- tetragonal MgGa6GeP8 [I-42m]: ML-r²SCAN estimated band gap 1.64 eV
- BaSr4O5 [C2/m]: ML-r²SCAN mean lattice thermal conductivity with one isotope of each element at 300 K by the Boltzmann equation in r2SCAN 4.0 W/(m K)
- cubic Sr6ZrO8 [Fm-3m], F-for-O substitution, at the allowed chemical potentials that minimize its formation energy: ML-r2SCAN with HSE06 band edges (remark: further charges may be stable) formation energy with Fermi level in mid gap -1.24 eV
- Fe3Cd on amorphous HfO2: ML-r²SCAN (remark: a learned potential made the glass) unrelaxed work of separation 0.75 J/m²
- amorphous Fe80Al18Ti2 oxide: ML-r2SCAN with HSE06's shift (remark: a learned potential made the glass; this method failed a lab check) estimated Tauc gap 3.88 eV
- CaGe/germanium(100) Schottky contact: ML-r²SCAN interface energy 0.53 J/m²
- monolayer GaTe on Fe(110): ML-r2SCAN+rVV10 unrelaxed work of separation 1.20 J/m²
- tetragonal YZnAl3 [I4mm]: ML-r²SCAN formation energy -0.39 eV per atom
- a-Ba37Se35S28: ML-r²SCAN (remark: a learned potential made the glass) static dielectric constant 15.0
- a-SiO2/a-HfO2 interface with V–P oxide interlayer (cation ratio 75:25): ML-r²SCAN (remark: a learned potential made the glass; this method failed a lab check; the HfO2 is largely crystalline) threshold shift -0.303 V
- a-Ge42Se41Sb17: ML-r2SCAN+rVV10 (remark: a learned potential made the glass) Young's modulus 32.7 GPa
- a-Al2O3-ZrO2-La2O3 (33.3 mol% ZrO2 and 10 mol% La2O3, balance Al2O3): ML-r2SCAN+rVV10 (remark: a learned potential made the glass) Young's modulus 132 GPa
- Ca3Nd3Al2TlO12 [P21/m]: ML-r²SCAN bulk modulus 141 GPa
- TiTa2W [F-43m]: ML-r2SCAN+rVV10 formation energy 0.03 eV per atom
- K in Au at 750 K: ML-r²SCAN free energy of segregation to grain boundaries -0.93 eV
- a-SnO2-Ga2O3-MgO-GeO2 (18.7 mol% MgO, 9.9 mol% Ga2O3 and 5.5 mol% GeO2, balance SnO2): ML-r²SCAN (remark: a learned potential made the glass) static dielectric constant 13.4